Properties predicted by machine learning for real and hypothetical materials

At the ML-r²SCAN+rVV10 level, amorphous Ge35Te55Se10 (remark: a learned potential made the glass) shows a formation energy of 0.03 eV/atom. According to ML-r²SCAN+rVV10, Hf$_{0.51}$Nb$_{0.27}$Zr$_{0.22}$O$_{2.135}$ glass (remark: a learned potential made the glass) has a formation energy of -3.46 eV/atom. According to ML-r2SCAN meta-GGA, amorphous Fe58Hf25Ta17 (remark: a learned potential made the glass) has a formation energy of 0.07 eV/atom. According to ML-r²SCAN+rVV10, Si$_{0.65}$Hf$_{0.14}$Zr$_{0.11}$Y$_{0.1}$O$_{1.95}$ glass (remark: a learned potential made the glass) has a formation energy of -3.21 eV/atom. According to ML-r²SCAN+rVV10, P$_{56}$Se$_{32}$Si$_{12}$ glass (remark: a learned potential made the glass) has a formation energy of -0.10 eV/atom. At the ML-r2SCAN meta-GGA level, amorphous Ti78Zr11Ta11 (remark: a learned potential made the glass) shows a formation energy of 0.15 eV/atom. At the ML-r²SCAN+rVV10 level, P$_{0.37}$Zr$_{0.35}$Hf$_{0.14}$Bi$_{0.14}$O$_{2.115}$ glass (remark: a learned potential made the glass) shows a formation energy of -2.94 eV/atom. According to ML-r²SCAN+rVV10, amorphous Sn95Mo5 oxide (remark: a learned potential made the glass) has a formation energy of -1.76 eV/atom. According to ML-r²SCAN+rVV10, Ge$_{38}$Hf$_{54}$Sb$_8$ glass (remark: a learned potential made the glass) has a formation energy of -0.46 eV/atom. At the ML-r²SCAN+rVV10 level, Si$_{0.77}$Al$_{0.16}$Zr$_{0.07}$O$_{1.92}$ glass (remark: a learned potential made the glass) shows a formation energy of -3.02 eV/atom. At the ML-r²SCAN+rVV10 level, amorphous Si63La37 oxynitride with 43% N (remark: a learned potential made the glass) shows a formation energy of -2.46 eV/atom. At the ML-r²SCAN+rVV10 level, B–C–H glass (21 at.% B, 68 at.% C and 11 at.% H, 2.478 g/cm3) (remark: a learned potential made the glass) shows a formation energy of 0.43 eV/atom. At the ML-r²SCAN+rVV10 level, Ta$_{0.41}$Zr$_{0.29}$Al$_{0.19}$Lu$_{0.11}$O$_{2.055}$ glass (remark: a learned potential made the glass) shows a formation energy of -3.32 eV/atom. At the ML-r2SCAN meta-GGA level, non-crystalline Co$_{19}$Ta$_{11}$Ti$_{70}$ (remark: a learned potential made the glass) shows a formation energy of -0.01 eV/atom. At the ML-r²SCAN+rVV10 level, S$_{52}$Sb$_{16}$Si$_{17}$Te$_{15}$ glass (remark: a learned potential made the glass) shows a formation energy of -0.37 eV/atom. According to ML-r²SCAN+rVV10, Sb$_{73}$Se$_{20}$Te$_7$ glass (remark: a learned potential made the glass) has a formation energy of 0.03 eV/atom.